formula & symmetry & system & theory & remark & result \\
\hline
InN(10$\bar{1}$0)/InGaSb$_{2}$(100) [zincblende (110)] & - & - & ML-r2SCAN+rVV10 with HSE06 band edges & - & ΔE$_{v}$ (InN relative to InGaSb$_{2}$) -1.30 eV \\
Cs2Mg3SnP4 & Ibam & interstitial H, in the growth that favours it most & ML-r2SCAN+rVV10 with HSE06 band edges & further charges may be stable & E$_{form}$ (E$_{F}$ at midgap) 1.14 eV \\
Sc$_{3}$ZrC$_{3}$O & Pmmm & (010) face & ML-r²SCAN & - & surface formation energy 1.35 J m⁻² \\
Co$_{2}$Ir$_{5}$ & C2/c & (100) face & ML-RPBE & - & E$_{ads}$ of OH (RPBE) 0.32 eV \\
LiPdH$_{3}$ & R$\bar{3}$c & - & ML-r²SCAN & - & plasma energy 6.04 eV \\
single-layer arsenene/Os(10$\bar{1}$0) interface & - & - & ML-r2SCAN+rVV10 & - & unrelaxed work of separation W$_{sep}$ 3.22 J m⁻² \\
dilithium tungstate-II & - & (101) face & ML-r2SCAN+U & - & ionisation energy 7.06 eV \\
CuAu-ordered copper aluminium disulphide & - & - & ML-HSEsol & - & optical dielectric constant 5.41 \\